Approximate values: calculated results with some random noise added.

Note on Zr migration by the vacancy mechanism in YOF (R-3m, rhombohedral, on Y's site, paired with a vacancy of Y, charge -2) (remark: In r2SCAN the search met a form with two or more host atoms on other elements' sites, 3.0 eV under the path's top): energy at the top of the highest solute-atom jump with approximate r2SCAN is 3.87 eV.
The value we adopt for the approximate HSE06 migration energy barrier E_mig (for transport at least along [0 0 1]) of Ru migration by the interstitial mechanism in ZrSiO4 (I41/amd, zircon-type, charge +1, unpaired electrons: 1) (remark: If the spin changes on the way, to 3 unpaired electrons, the barrier in r2SCAN could be as low as 1.00 eV; If the spin changes on the way, to 3 unpaired electrons, the barrier in HSE06 could be as low as 1.02 eV) is about 1.45 eV.
Property: complex binding energy (positive = bound) for Ti_Al⁰ + Zr_Al⁰ -> (Ti_Al-Zr_Al)⁰; system: Ti on Al's site next to Zr on Al's site in wurtzite AlN (P63mc); approximate HSE06 value: about 0.66 eV.
According to approximate PBE0, the (1+/0) level relative to the valence band maximum for the Cl-C pair (ClO–CO) in alpha-Al2O3 equals about 4.0 eV.
For the C-C pair (C_i–C_Si) in 4H-SiC, we find the approximate HSE06 complex binding energy (positive = bound) for EF = Ev + Eg/2 to be about 3.7 eV.
The W_sep that approximate r²SCAN+rVV10 assigns to P63/mmc Sr(0001) on R-3m PdCoO2(0001) is 5.05 J/m².
In the case of the Si0.75Ge0.25/Si(110) heterojunction with Al on an interfacial Ge or Si site (1.19×10¹⁴ cm⁻²) (remark: the alloy is an ordered stand-in), the segregation energy from bulk Si0.75Ge0.25 from approximate HSE06 is about 0.0 eV.
This section concerns Mg on Al's site next to Si on Al's site in theta-Al2O3 (C2/m), whose (0/2-) level's depth below the conduction band minimum in approximate HSE06 is about -0.10 eV.
The approximate HSE06+SOC conduction-band edge of Cd0.9375Mg0.0625Te above that of InAs0.0625Sb0.9375 for the InAs1−xSbx (x = 0.9375)/CdxMg1−xTe (x = 0.9375) heterojunction on a (110) InSb substrate (remark: a layer has next to no gap; this method failed a lab check: barrier for electrons) is about 0.63 eV.
For reference, the approximate HSE06 metastable (2-/3-) level's depth below the conduction band minimum for the vacancy-Sc pair (VO–ScHf) in polar orthorhombic HfO2 (Pca21, orthorhombic) is 0.3 eV.
The conduction-band edge of In0.5625Ga0.4375P above that of Al0.75Ga0.25As that approximate HSE06+SOC assigns to Al0.75Ga0.25As/In0.5625Ga0.4375P on GaAs(110) is 0.08 eV.
Approximate HSE06 complex binding energy (positive = bound) for Li_Ga¹⁺ + P_N¹⁺ -> (Li_Ga-P_N)²⁺ for Li on Ga's site next to P on N's site in wurtzite GaN (P63mc) (remark: Li_Ga–P_N(+2) can rearrange into a lower defect; Li_Ga–P_N can rearrange into a lower defect): about 4.0 eV.
What does approximate r2SCAN give for the work of adhesion Wad for rigid separation of the a-HfO2–crystalline V3TiN4 interface (remark: a learned potential made the glass)? 1.71 J/m².
